Estimates from a network trained on simulations for materials that may not exist.

ML-DD-RSH-CAM gives Zn on B's site in AgZnSiO2(BO3) (space group I-4) (remark: further charges may be stable) a charge-state transition level (-/0) referenced to the VBM of 2.43 eV.
ML-r²SCAN predicts that the As–O exchange defect in Ag3As2O7 (space group P2_1/c, #14) (charge: 0) has a formation energy of a close antisite pair of 5.49 eV.
ML-r²SCAN gives melt-quenched amorphous SiO2-Lu2O3-Al2O3 (molar ratio 77.3:13.5:9.2) (remark: a learned potential made the glass) a DC dielectric constant of 6.40.
ML-HSE06 on a learned potential's paths gives migration of the yttrium interstitial in O6WY2 (space group P2_12_12_1, #19) (ion charge: 3, path: the easiest) a migration energy ΔEm of 0.90 eV.
ML-HSE gives BaMnO8Pa2 (space group C2/m, #12) an estimated Eg of 3.36 eV.
an ML model of the study of adsorption in HSE06+D4 (starting from r2SCAN's structures) gives the La3Mg3Ni2 (100) surface (space group C2/m, #12) an O adsorption energy (HSE06+D4) of -2.99 eV.
ML-r²SCAN predicts that O12RaSr2Y6 (space group P-6, #174) has an electron effective mass of 0.76 m_e.
ML-r²SCAN gives Ag14Ba3Na3RbW6 (space group Cmm2, #35) a ΔEf of 0.10 eV per atom.
an ML model of a dielectric-dependent hybrid + SOC predicts that β-Al0.75In0.25GaO3/β-Al1.25Ga0.75O3 on β-Al0.75Ga1.25O3(−201) (remark: this method failed a lab check) has a barrier height for electrons going from β-Al0.75In0.25GaO3 to β-Al1.25Ga0.75O3 of 0.57 eV.
ML-r²SCAN gives InMg2Rh2 (space group P4/mbm, #127) a bare plasma frequency ωpl of 4.15 eV.
ML-r²SCAN gives AlCo2La5 (space group I4/mcm, #140) a bare plasma frequency ωpl of 2.17 eV.
ML-r2SCAN+rVV10 gives the Bi2SeSr3 (100) surface (space group Cmcm, #63) a WF of 3.15 eV.
ML-HSE predicts that the (201) surface of NaFePO4 (space group Pnma) (from the bulk band edges) has a valence band maximum below the vacuum level of 5.43 eV.
ML-r2SCAN+rVV10 gives InGaTiO5 (space group P21/c) an electron effective mass of 0.88 m_e.
ML-r²SCAN predicts that a-Co64Fe20B16 (remark: a learned potential made the glass) has a mass density ρm of 8.22 g/cc.
ML-r2SCAN+rVV10 gives melt-quenched amorphous Te50Pt31Sn19 (remark: a learned potential made the glass) a mass density ρm of 8.45 g/cc.
ML-r2SCAN+rVV10 with HSE06 band edges predicts that the tetragonal ZnSnAs2(100)/cubic KZnF3(100) heterojunction has a barrier height for holes going from ZnSnAs2 to KZnF3 of 3.26 eV.
ML-r2SCAN with HSE06 band edges predicts that interstitial Be in ZnBe2Se3 (space group Fdd2) (in the growth that favours it most) (remark: further charges may be stable) has a formation energy (EF = Eg/2) of 3.13 eV.
ML-r²SCAN predicts that NaNpO8Te2 (space group P-1, #2) has a hole effective mass of 8.3 m_e.
ML-r²SCAN gives Ag3CsHgIn9SbSe18 (space group C2/m, #12) an εs of 21.0.
ML-r²SCAN predicts that a crystalline Au3Ti gate on a-HfO2 (remark: a learned potential made the glass; this method failed a lab check) has an effective work function (EWF) of 4.21 eV.
ML-HSE06 + SOC predicts that the interface of Zn0.8125Mg0.1875S0.125Se0.875 with SiGe (Ge content 87.5%) (substrate: GaAs(110)) (remark: this method failed a lab check) has a barrier height for holes going from Zn0.8125Mg0.1875S0.125Se0.875 to Si0.125Ge0.875 of -1.73 eV.
ML-HSE predicts that CoGe4O4Po4Zr3 (space group Pm, #6) has an estimated Eg of 0.00 eV.
ML-r2SCAN+rVV10 with HSE06 band edges gives the ThO2(111)–Bi(0001) interface an electron barrier height of 3.07 eV.
ML-HSE06, on the structure from r2SCAN+U predicts that Ba2CuLa4O10Pt (space group Cmmm, #65) has an ion-clamped dielectric constant of 4.61.
ML-r²SCAN gives OsRu (space group Pm-3m, #221) a ħω_p (r²SCAN) of 9.43 eV.
ML-r²SCAN predicts that B3FrH12Sr (space group P2_12_12, #18) has a ΔEf of -0.42 eV per atom.
ML-r2SCAN+rVV10 gives C5H12ClB (space group P2_1/c, #14) a ΔEf of -0.24 eV per atom.
ML-r²SCAN predicts that O in Ni at 400 K has a ΔG_seg at grain boundaries of -1.33 eV.
ML-r2SCAN with HSE06's shift predicts that amorphous W93P7 oxide (remark: a learned potential made the glass; this method failed a lab check) has an estimated optical gap E_opt from Tauc extrapolation of 3.91 eV.
ML-HSE predicts that K3Mn4RbS12Sc3Y (space group C2, #5) has an estimated Eg of 2.88 eV.
ML-r2SCAN+rVV10 predicts that amorphous Si63Al19P18 oxide (remark: a learned potential made the glass) has a Young's modulus of 67 GPa.